# Machine-learning estimates for real and hypothetical materials

crystal; symmetry; case; functional; remark; result
rhombohedral PtBi4; R-3m; -; ML-r2SCAN+rVV10; -; product of resistivity and electron mean free path along the least favourable axis 26.4 ×10⁻¹⁶ Ω m²
monoclinic Rb4Na2Sc3Al3Se12; C2/m; -; ML-r2SCAN+rVV10; -; maximum phonon gap width Δω_max 55 cm^-1
orthorhombic Sc2Sb3; Fdd2; -; ML-r²SCAN; -; hyperbolic bandwidth 0.000 eV
trigonal K4Na4TlSb2As; P-3m1; -; ML-r2SCAN+rVV10; -; gap to the next-higher conduction band 0.64 eV
RbSn3; I-4m2; -; ML-r²SCAN; -; peak electromechanical coupling k² of the shear thickness mode 0.6 %
tetragonal Sr4Sb2O; I4/mmm; -; ML-r2SCAN and r2SCAN+rVV10; -; highest LO frequency of the IR-active modes 349 cm^-1
tetragonal HfNaF; P4/nmm; -; ML-r²SCAN; -; volume-normalized absorption cross section of a small nanosphere in water (400–700 nm) 23.1 μm²/μm³
TiAl on a H-terminated diamond(100) substrate; -; -; ML-r2SCAN with HSE06 band edges; this method failed a lab check; hole barrier height 0.48 eV
hexagonal PrPt4In4; P63/mmc; -; ML-r²SCAN; -; hyperbolic bandwidth 0.000 eV
rhombohedral Ti2Nb5Mo; R3m; -; ML-r²SCAN; -; energy of the lowest plasmon mode 10.3 eV
triclinic La2Gd4ZnNiAs2O7; P-1; T/K = 300; ML-r²SCAN; -; frequency at which the normalised accumulated lattice thermal conductivity reaches 90% 184 cm^-1
monoclinic C7H13I3HgN2; Cc; -; ML-r2SCAN+rVV10; -; predicted direct gap E_g,dir with spin-orbit coupling included 2.62 eV
orthorhombic La3Ni6Zn5; Immm; -; ML-r²SCAN; -; unscreened Drude ħω_p 3.17 eV
C8H6Si4; P-1; -; ML-r2SCAN with spin–orbit coupling; -; bandgap (r2SCAN, SOC included) 2.95 eV
cubic Rb2TlRuCl6; Fm-3m; -; ML-r2SCAN+rVV10; -; density of states effective mass of holes 7.2 m0
PrAlGe2; P21/m; -; ML-r²SCAN; -; mean acoustic wave velocity 2.78 km/s
C9H9NO5S; P-1; -; ML-r2SCAN+rVV10; -; effective mass of electrons along the crystallographic c axis 4.4 m0
Be2SnSiAs4; I-4; Ag on As's site; ML-r2SCAN with HSE06 band edges; further charges may be stable; E_CBM - E(+1/0) 1.11 eV
VWNi2B2; Cm; -; ML-r²SCAN; -; density of states at the Fermi level 0.520 per eV per atom
Ba2Pd4PtIn3; P-4m2; -; ML-r²SCAN; -; real part of the relative permittivity at 633 nm -6.1
tetragonal YScPd4Hg2; P4/mmm; -; ML-r²SCAN; -; product of resistivity and electron mean free path along the least favourable axis 14.0 ×10⁻¹⁶ Ω m²
BaSr2Zn6; Fm-3m; -; ML-r²SCAN; -; quasi-static Q_LSPR (−ε_1/ε_2) at 633 nm 1.47
triclinic LiY8Cu3Te15Pb; P-1; -; ML-r2SCAN+rVV10; -; density of states effective mass of holes 0.98 m0
trigonal K3Y(AlO3)2; P-3m1; -; ML-r²SCAN; -; density of states effective mass of holes 3.26 m0